Task: estimate the ML-r²SCAN+D3 result for amorphous Se-Ga (20 at.% Ga, balance Se) (remark: a learned potential made the glass).
Answer: formation energy -0.21 eV/atom